Estimated by a model fitted to DFT

[estimated HSE06] 4H-silicon carbide, diffusion of the S_Si-V_Si complex, neutral charge state: migration barrier = 6.21 eV